ML-r²SCAN predicts that BaTi$_{2}$F$_{11}$ (barium titanium fluoride) in Ibam has an estimated VBM–CBM gap of 0.08 eV. ML-r²SCAN predicts that Nd$_{10}$WO$_{4}$(PO$_{4}$)$_{9}$ in I-4 (remark: 4f levels left out) has an estimated VBM–CBM gap of 1.30 eV. ML-r²SCAN gives Ta$_{5}$N$_{8}$ (tantalum nitride) in Cmm2 an estimated VBM–CBM gap of 0.00 eV. ML-r²SCAN gives Os8Ga4Sn3Ge6 in C2/c an estimated VBM–CBM gap of 0.62 eV.